However they are worded, all statements below give machine-learned estimates of the named method's results, not calculations or measurements. Some random noise has been added.

The value we adopt for the surrogate HSE06 neutral-pair binding energy (positive when the pair is more stable than its separate neutral parts) of a single Ba atom replacing Si and P substituting for Ge on neighbouring sites in SiGe is about 2.31 eV.
Modelling the first-neighbour pair formed by S on a host lattice site and the Pd_Ge substitutional defect in Ge (remark: all defects neutral) with surrogate HSE06, one finds that the defect-defect binding energy is about 1.8 eV.
Question: For a vacant site bordered by one Mg and two Te in substitutional positions in Ge (Fd-3m), what is the vacancy-dopant cluster binding energy (amount by which the neutral cluster lies below all its isolated neutral parts) in surrogate HSE06? Answer: about 6.6 eV.
Applied to a cluster of one Mg and three Ga substituted next to a vacancy in germanium (remark: all defects neutral), surrogate HSE06 gives the cumulative binding energy as about 2.71 eV.
The binding energy that surrogate HSE06 assigns to Si (Fd-3m) containing Y on a host lattice site and As at a site normally held by Si as nearest neighbours (remark: all defects neutral) is about 1.9 eV.
Property: binding energy (drop in energy from two distant neutral defects to one neutral pair); system: Ba at a site normally held by Si with the As-on-Si substitution as its nearest neighbour in Si; surrogate HSE06 value: about 1.7 eV.
Result for the Mo_i defect next to Br on a host lattice site in Ge (Fd-3m), surrogate HSE06 level, binding energy (energy released when two neutral defects form a neutral pair): 2.21 eV.
For the 1NN complex of one B atom in place of a host Si atom with Nb occupying one Si site in SiGe (remark: all defects neutral), the pairwise binding energy expected from surrogate HSE06 is about 1.5 eV.
For interstitial Fe directly beside the vanadium interstitial in silicon, the surrogate HSE06 pair binding energy (energy of the isolated neutral defects minus that of the neutral pair) is 1.3 eV.
The surrogate HSE06 defect-defect binding energy for the Hf_i defect and Mn occupying one Ge site side by side in SiGe (F-43m) (remark: all defects neutral) is about 2.6 eV.
